Machine-learning estimates, not calculations

Pm-3m TmTl(110) on Pnma NiSi(001) was studied in ML-predicted r2SCAN+rVV10, where its work of separation equals 2.61 J/m².

MnGa (001) grown on cubic ZnS (110) was studied in ML-predicted r2SCAN+rVV10 (remark: this method failed a lab check: work of separation), where its work of separation equals 1.67 J/m².

ThOTe (001) grown on Ba2ZrO4 (001) was studied in ML-predicted r2SCAN+rVV10, where its work of separation equals 0.39 J/m².

LuIr2 (100) grown on Rb3AuO (100) was studied in ML-predicted r2SCAN+rVV10 (remark: this method failed a lab check: work of separation), where its work of separation equals 1.25 J/m².

the interface between Tl (0001) and WB (110) (α-MoB type) was studied in ML-predicted r2SCAN+rVV10 (remark: this method has passed no lab check, and failed one on pairs that react), where its work of separation equals 1.46 J/m².

Sr (0001) grown on NiSb (10-11) was studied in ML-predicted r2SCAN+rVV10, where its work of separation equals 2.02 J/m².

InNbO4 (110) grown on GdAlO3 (001) was studied in ML-predicted r2SCAN+rVV10, where its work of separation equals 2.56 J/m².

CrO2 (110) grown on MgAg (110) was studied in ML-predicted r2SCAN+rVV10, where its work of separation equals 2.43 J/m².

Within ML-predicted r2SCAN+rVV10, SrHfO3 (010) grown on ZnRh2O4 (110) is found to have a work of separation of 1.92 J/m².

Within ML-predicted r2SCAN+rVV10, Sb2Te (0001) grown on hexagonal CdSe (0001)B (remark: this method failed a lab check: work of separation) is found to have a work of separation of 0.41 J/m².

Within ML-predicted r2SCAN+rVV10, Ta5Si3 (110) grown on tetragonal ZrO2 (100) (remark: this method failed a lab check: work of separation) is found to have a work of separation of 2.44 J/m².

Within ML-predicted r2SCAN+rVV10, c-BN (110) grown on ZnO2H2 (001) is found to have a work of separation of 1.34 J/m².

Sn (101) grown on IrO2 (101) was studied in ML-predicted r2SCAN+rVV10, where its work of separation equals 2.52 J/m².

P63/mmc Cr2AlC(0001) on I-42d AgInSe2(110) was studied in ML-predicted r2SCAN+rVV10 (remark: this method failed a lab check: work of separation), where its work of separation equals 2.53 J/m².

Within ML-predicted r2SCAN+rVV10, NiTe2 (0001) grown on CoSi2 (111) is found to have a work of separation of 1.36 J/m².

LaS (100) grown on CaCN2 (01-12) was studied in ML-predicted r2SCAN+rVV10 (remark: this method failed a lab check: work of separation), where its work of separation equals 0.72 J/m².

Nb5Se4 (100) grown on cubic HfO2 (110) was studied in ML-predicted r2SCAN+rVV10 (remark: this method failed a lab check: work of separation), where its work of separation equals 0.85 J/m².

Cu (100) grown on LuNbO4 (110) was studied in ML-predicted r2SCAN+rVV10 (remark: this method failed a lab check: work of separation), where its work of separation equals 1.01 J/m².

Within ML-predicted r2SCAN+rVV10, PtSi (100) grown on hexagonal CdSe (10-10) (remark: this method failed a lab check: work of separation) is found to have a work of separation of 1.03 J/m².

TaB (001) grown on ThSe (100) was studied in ML-predicted r2SCAN+rVV10, where its work of separation equals 2.83 J/m².

TiSe2 (0001) grown on MnBi (10-10) was studied in ML-predicted r2SCAN+rVV10, where its work of separation equals 0.36 J/m².

Within ML-predicted r2SCAN+rVV10, the interface between Ce (001) and B-terminated W2B (001) (CuAl2 type) (remark: this method has passed no lab check, and failed one on pairs that react) is found to have a work of separation of 3.69 J/m².

Within ML-predicted r2SCAN+rVV10, Ga (111) grown on LiAlGe (110) (remark: this method failed a lab check: work of separation) is found to have a work of separation of 1.42 J/m².

VP (10-10) grown on CdGeAs2 (101) was studied in ML-predicted r2SCAN+rVV10 (remark: this method failed a lab check: work of separation), where its work of separation equals 1.03 J/m².